non-crystalline SnAlBOxNy (Sn:Al:B = 70:28:2, O:N = 82:18) by ML-r²SCAN with HSE06's shift (remark: a learned potential made the glass; this method failed a lab check) => predicted optical band gap (Tauc) 2.54 eV
non-crystalline SiBaOxNy (Si:Ba = 78:22, O:N = 35:65) by ML-r²SCAN with HSE06's shift (remark: a learned potential made the glass; this method failed a lab check) => predicted optical band gap (Tauc) 4.37 eV